# Learned estimates of DFT results for materials that may not exist (not first-principles results)

When Al3Mo on amorphous Al2O3 with 4.5 O/nm² between them is calculated with ML-r2SCAN (remark: a learned potential made the glass), the rigid work of separation is 2.17 J m-2.
We ran an ML model of a dielectric-dependent hybrid+SOC on KTaO3/SrZr0.75Ti0.25O3 on KTa0.5Nb0.5O3(001) (remark: this method failed a lab check) and found that its conduction band lineup (SrZr0.75Ti0.25O3 measured from KTaO3) is 0.95 eV.
When LaRh3/GaN (10-10) is calculated with ML-r2SCAN, the interface energy E_int is 0.85 J m-2.
When ZnSe (110) [F-43m] deposited on PdTe2 (0001) [P-3m1] is calculated with ML-r²SCAN+rVV10 (remark: this method failed a lab check), the work of separation W_sep is 0.33 J m-2.
We ran ML-r²SCAN+D3 on a-Ge14Si10As12Te45Se19 (remark: a learned potential made the glass) and found that its energy of formation per atom is -0.02 eV atom⁻¹.
We ran ML-r²SCAN+rVV10 with HSE06 band edges on Pm-3m RuAl(110) on Pnma Ca3AsN(100) (remark: this method failed a lab check) and found that its n-type SBH is 1.18 eV.
We ran ML-r²SCAN+rVV10 on Si3Te3Mo6S26 (space group P42, tetragonal) and found that its estimated E_gap is 1.28 eV.
When Ga5AuSe8Xe2 (space group P2/m, monoclinic) (temperature: 300) is calculated with ML-r²SCAN+rVV10, the average lattice thermal conductivity κ_L at 300 K without isotope scattering (Boltzmann transport equation, r2SCAN) is 0.80 W/m·K.
We ran an ML model of a dielectric-dependent hybrid+SOC on the PbZr0.5Ti0.5O3/Ba0.5Sr0.5ZrO3 heterojunction grown on SrZrO3(001) (remark: this method failed a lab check) and found that its conduction band lineup (Ba0.5Sr0.5ZrO3 measured from PbZr0.5Ti0.5O3) is 1.20 eV.
When the (100) surface of Sn15PtS32 (space group I4, tetragonal) is calculated with ML-r2SCAN, the surface formation energy is 0.39 J m-2.
We ran ML-r²SCAN+rVV10 on AlGa3N4 (010) [Cm] [wurtzite (11-20)] deposited on ThOSe (001) [P4/nmm] (remark: this method failed a lab check) and found that its work of separation W_sep is 0.75 J m-2.
When VO(SO4)·H2O (space group P212121) is calculated with ML-r2SCAN, the estimated E_gap is 1.38 eV.